Estimates, from a fitted model

# ML-estimated band gap [eV]; ML-estimated Debye temperature [K]; ML-estimated formation enthalpy [eV/atom]; ML-estimated total thermal conductivity [W/(m K)]
Ba$_2$Y$_5$ClS$_9$ (Pnn2, #34) is 2.93, 300, -2.46, 1.46
LaBiS3 is 0.97, 240, -1.38, 0.70
Ti0.98Cu0.02O2 is 3.19, 730, -3.25, 7.3
Sr$_3$Y$_{0.184}$N$_{0.736}$Cl$_{0.06}$Sb is 0.92, 260, -1.05, 1.09
GeSbTe$_3$ is 0.43, 170, -0.13, 0.69
K3Y0.98Ce0.02P2O8 is 7.61, 420, -2.95, 1.88
Al$_{0.2}$O$_3$Rh$_{1.8}$ is 1.47, 480, -1.16, 12.1